Estimated by a model fitted to DFT

Cu(111) on SiC(11−20) (4H structure) by ML-r2SCAN+rVV10 (remark: this method failed its lab check) => work of interfacial separation per unit area 2.67 J m-2
I4/mcm Ni2B(101) on P213 OsSi(110) by ML-r2SCAN+rVV10 (remark: this method failed a lab check: work of separation) => interface separation energy 4.65 J m-2
film of tetragonal CoSn2 (100) on hexagonal GaN (10-10) by ML-r2SCAN+rVV10 (remark: this method failed a lab check: work of separation) => interface separation energy 1.23 J m-2
film of hexagonal Nb2AlC (0001) on hexagonal ScB2 (10-11) by ML-r2SCAN+rVV10 => interface separation energy 4.11 J m-2
film of L21 Co2MnSn (100) on hexagonal Pt2Si3 (10-10) by ML-r2SCAN+rVV10 => interface separation energy 3.57 J m-2
film of rhombohedral CsICl2 (11-20) on orthorhombic V2MoO8 (010) by ML-r2SCAN+rVV10 => interface separation energy 0.4 J m-2
Ga (010) in contact with MoB2 (10−14) by ML-r2SCAN+rVV10 (remark: this method has passed no lab check, and failed one on pairs that react) => work of interfacial separation per unit area 2.64 J m-2
film of hexagonal Li3As (10-10) on rhombohedral Ca2PI (0001) by ML-r2SCAN+rVV10 => interface separation energy 0.31 J m-2
film of cubic Sc3InN (111) on fcc Cu (110) by ML-r2SCAN+rVV10 => interface separation energy 3.06 J m-2
Fd-3m HfMo2(111) on Fm-3m Ir(110) by ML-r2SCAN+rVV10 => interface separation energy 5.97 J m-2
Pm-3m YPd3(111) on R-3c CaCO3(0001) by ML-r2SCAN+rVV10 (remark: this method failed a lab check: work of separation) => interface separation energy 0.82 J m-2
I4/mmm Ca4Sb2O(001) on C2221 Y3TaO7(010) by ML-r2SCAN+rVV10 => interface separation energy 0.81 J m-2
film of NiAs-type RhTe (10-10) on delafossite PtCoO2 (11-20) by ML-r2SCAN+rVV10 => interface separation energy 1.19 J m-2
Pna21 ZnCl2(110) on Pnma TcP3(100) by ML-r2SCAN+rVV10 => interface separation energy 0.68 J m-2
film of spinel Mg2GeO4 (111) on hexagonal AgCoO2 (0001) by ML-r2SCAN+rVV10 => interface separation energy 1.91 J m-2
film of cubic MgSe2 (100) on tetragonal BaHI (001) by ML-r2SCAN+rVV10 => interface separation energy 0.54 J m-2
Cd(0001) on Mg-ended MgB2(0001) (aluminium diboride structure) by ML-r2SCAN+rVV10 (remark: this method has passed no lab check, and failed one on pairs that react) => work of interfacial separation per unit area 1.47 J m-2
film of tetragonal TaAs (101) on rhombohedral NaRhO2 (0001) by ML-r2SCAN+rVV10 (remark: this method failed a lab check: work of separation) => interface separation energy 1.07 J m-2
film of hexagonal Sr (10-10) on fluorite-type DyH2 (111) by ML-r2SCAN+rVV10 => interface separation energy 0.82 J m-2
film of cubic YZn (100) on cubic AlAs (100) by ML-r2SCAN+rVV10 (remark: this method failed a lab check: work of separation) => interface separation energy 2.81 J m-2
film of orthorhombic Ta5B6 (010) on cubic CoSi2 (111) by ML-r2SCAN+rVV10 => interface separation energy 4.02 J m-2
film of B2 TiRe (110) on rhombohedral Ca2AsI (10-14) by ML-r2SCAN+rVV10 (remark: this method failed a lab check: work of separation) => interface separation energy 1.86 J m-2
film of orthorhombic Ca3SiO (110) on trigonal MgBr2 (0001) by ML-r2SCAN+rVV10 => interface separation energy 0.28 J m-2
film of bct Pa (101) on rhombohedral RbDyS2 (0001) by ML-r2SCAN+rVV10 (remark: this method failed a lab check: work of separation) => interface separation energy 0.52 J m-2
film of monoclinic CuAl (001) on orthorhombic PtGeSe (010) by ML-r2SCAN+rVV10 (remark: this method failed a lab check: work of separation) => interface separation energy 1.42 J m-2
Sc (0001) in contact with V2C (110) by ML-r2SCAN+rVV10 (remark: this method has passed no lab check, and failed one on pairs that react) => work of interfacial separation per unit area 3.61 J m-2
Pm-3m RbGeI3(100) on F-43m AlAs(110) by ML-r2SCAN+rVV10 => interface separation energy 0.55 J m-2
film of monoclinic TaON (100) on cubic CaF2 (110) by ML-r2SCAN+rVV10 => interface separation energy 0.96 J m-2
film of fluorite-type PtIn2 (110) on trigonal SiTe2 (01-11) by ML-r2SCAN+rVV10 => interface separation energy 0.98 J m-2
Fm-3m TbTe(100) on Fm-3m RbBr(100) by ML-r2SCAN+rVV10 (remark: this method failed a lab check: work of separation) => interface separation energy 0.27 J m-2
film of chalcopyrite CuInTe2 (110) on rhombohedral KSmS2 (10-14) by ML-r2SCAN+rVV10 => interface separation energy 0.43 J m-2
film of α-Ta (110) on rhombohedral NaScO2 (10-14) by ML-r2SCAN+rVV10 (remark: this method failed a lab check: work of separation) => interface separation energy 0.99 J m-2